Surrogate-model predictions for real and hypothetical materials:

| Formula | Space group | Functional | ε2 at 0.75 eV excluding the intraband (Drude) term |
|---|---|---|---|
| Pt₆Ni₂Zn₁₉Ti₁₂Hf₃ | #115 | ML-r2SCAN | 49 |
| Sr2Ni4SiGe3 | P-4m2 | ML-r2SCAN | 43 |
| Sb₄PdSe₃ | #65 | ML-r2SCAN | 60 |
| Sn₂Eu₅Sb₆ | #55 | ML-r²SCAN+rVV10 | 15 |
| NbSc₄B₅ | #139 | ML-r2SCAN | 28 |
| Ir₂GeSi | #11 | ML-r2SCAN | 12 |
| Zr₂AlMgBa | #119 | ML-r2SCAN | 37 |
| La8Ni3IrZn4 | R-3m | ML-r2SCAN | 50 |
| Ir₃In₃Mg₁₀Y₂ | #1 | ML-r2SCAN | 58 |
| Mn₁₂Y₂P₇ | #147 | ML-r2SCAN | 43 |
| FeCo6Ru | Fm-3m | ML-r2SCAN | 53 |
| Ba2V12Cr5Rh4 | P3m1 | ML-r2SCAN | 54 |
| GaIrMn₂ | #216 | ML-r2SCAN | 25 |
| SnGaPt | #216 | ML-r2SCAN | 27 |
| La₂CN₃ | #71 | ML-r2SCAN | 4.4 |
| Hf4InP | P4/mcc | ML-r2SCAN | 38 |